Estimates for ideal, clean interfaces

Pm3̄n trimolybdenum silicide (110) grown on P6/mmm LaZn₅(0001) / ML-r²SCAN+rVV10 / separation work 3.66 J m⁻²
Fm-3m Cu(111) on Cc Cu2GeS3(010) / ML-r²SCAN+rVV10 (remark: this method failed a lab check: work of separation) / separation work 1.59 J m⁻²
Pm3̄m HoTl(111) grown on P3̄1c Ti₃O(0001) / ML-r²SCAN+rVV10 / separation work 3.07 J m⁻²
Fm3̄m germanium telluride (110) grown on Fd3̄m calcium pyrotantalate (110) / ML-r²SCAN+rVV10 / separation work 0.47 J m⁻²
Fm-3m GdSb(100) on Pnma Ca2Sn(100) / ML-r²SCAN+rVV10 (remark: this method failed a lab check: work of separation) / separation work 1.16 J m⁻²
I4/mcm dicobalt boride (110) grown on P6₃/mmc lutetium(101̄1) / ML-r²SCAN+rVV10 / separation work 4.68 J m⁻²
P4/mmm TiAlN2(001) [rock salt (100)] on Pm-3m Ti3AlC(111) / ML-r²SCAN+rVV10 / separation work 3 J m⁻²
Fm3̄m gold(110) grown on Fm3̄m yttrium monoselenide (100) / ML-r²SCAN+rVV10 / separation work 2.01 J m⁻²
R3̄m PdCoO₂(011̄2) grown on I4/mcm cobalt distannide (110) / ML-r²SCAN+rVV10 / separation work 1.63 J m⁻²
silver(001)/TiAl-terminated Ti₃AlN(001) / ML-r²SCAN+rVV10 (remark: this method has passed no lab check, and failed one on pairs that react) / ideal work of separation (W_sep) 2.32 J m⁻²
Pm3̄m LuMg(110) grown on C2/m barium bismuthate (101̄) / ML-r²SCAN+rVV10 (remark: this method failed a lab check: work of separation) / separation work 4.66 J m⁻²
I4/mcm dicobalt boride (101) grown on Fm3̄m silver(111) / ML-r²SCAN+rVV10 / separation work 2.68 J m⁻²
Pm3̄m ZrRu(110) grown on Pbam Ru₅Si₃(010) / ML-r²SCAN+rVV10 / separation work 4.26 J m⁻²
Fm-3m TiN(100) on P63/mmc Ti2GaN(0001) / ML-r²SCAN+rVV10 / separation work 3.11 J m⁻²
P4/nmm tungsten trioxide (001) grown on Fm3̄m lithium bromide (100) / ML-r²SCAN+rVV10 / separation work 0.3 J m⁻²
Fm3̄m scandium dodecaboride (110) grown on Pnnm Pd₂B(101) / ML-r²SCAN+rVV10 / separation work 3.21 J m⁻²
P21/c MoO2(010) on Pnnm CrB4(001) / ML-r²SCAN+rVV10 / separation work 2.84 J m⁻²
P63/mmc MoS2(0001) on P21/c Ag2SiS3(10-1) / ML-r²SCAN+rVV10 / separation work 0.22 J m⁻²
Im-3m V(100) on I4/mmm Sr4P2O(001) / ML-r²SCAN+rVV10 (remark: this method failed a lab check: work of separation) / separation work 1.37 J m⁻²
Fm3̄m iridium(111) grown on P6₃/mcm Hf₅Al₃N(0001) / ML-r²SCAN+rVV10 / separation work 5.22 J m⁻²
Fddd RuAl₂(001) grown on Fm3̄m strontium fluoride (110) / ML-r²SCAN+rVV10 / separation work 0.59 J m⁻²
I41/amd Sn(100) on Cmcm YGe(010) / ML-r²SCAN+rVV10 / separation work 1.57 J m⁻²
R-3m Ba3V2O8(01-12) on Fm-3m KF(100) / ML-r²SCAN+rVV10 / separation work 0.4 J m⁻²
Pnma iron monoboride (001) grown on P4/mbm Mo₃B₂(100) / ML-r²SCAN+rVV10 / separation work 3.78 J m⁻²
I4/mcm cobalt distannide (101) grown on P6₃/mmc Ti₂AlN(0001) / ML-r²SCAN+rVV10 / separation work 3.66 J m⁻²
R3̄m KErTe₂(0001) grown on R3̄m Bi₂Te₂Se(0001) / ML-r²SCAN+rVV10 / separation work 0.31 J m⁻²
I4/mcm diiron boride (101) grown on R32 trinickel diselenide (011̄2) / ML-r²SCAN+rVV10 / separation work 1.93 J m⁻²
Pm3̄m TmMg(110) grown on Pnma ZrPtGe(100) / ML-r²SCAN+rVV10 / separation work 3.16 J m⁻²
Fm3̄m palladium(110) grown on P2₁/m Nb₂Se₃(101̄) / ML-r²SCAN+rVV10 / separation work 1.76 J m⁻²
Pm3̄n Mo₃Ge(100) grown on P3̄m1 hafnium ditelluride (0001) / ML-r²SCAN+rVV10 / separation work 1.55 J m⁻²
P6₃/mmc holmium(0001) grown on Fm3̄m tantalum nitride (100) / ML-r²SCAN+rVV10 / separation work 2.91 J m⁻²
Pnma Ni3B(010) on Pm-3m PrB6(111) / ML-r²SCAN+rVV10 / separation work 3.56 J m⁻²